Within ML-r²SCAN+rVV10, SiO2-SrO-TiO2 glass (24 mol% SrO and 21 mol% TiO2, balance SiO2) (remark: a learned potential made the glass) is found to have a Young's modulus of 68 GPa.

Ge11Se61Te28 glass was studied in ML-r²SCAN+rVV10 (remark: a learned potential made the glass), where its Young's modulus equals 15.3 GPa.

Within ML-r²SCAN+rVV10, Ti0.87Zn0.13O1.87 glass (remark: a learned potential made the glass) is found to have a Young's modulus of 121 GPa.

amorphous Ba43Si43Zr14 oxide was studied in ML-r²SCAN+rVV10 (remark: a learned potential made the glass), where its Young's modulus equals 57 GPa.

Ga2O3/Al2O3-doped ZnO glass (13.1 mol% Ga2O3 and 6 mol% Al2O3) was studied in ML-r²SCAN+rVV10 (remark: a learned potential made the glass), where its Young's modulus equals 95 GPa.

Within ML-r²SCAN+rVV10, Si0.7Y0.17Al0.13OxNy glass (N/(N+O) = 0.59) (remark: a learned potential made the glass) is found to have a Young's modulus of 164 GPa.

Within ML-r²SCAN+rVV10, As16Ge7Se66Si11 glass (remark: a learned potential made the glass) is found to have a Young's modulus of 13.2 GPa.

Within ML-r²SCAN+rVV10, La0.93Sr0.07O1.465 glass (remark: a learned potential made the glass) is found to have a Young's modulus of 72 GPa.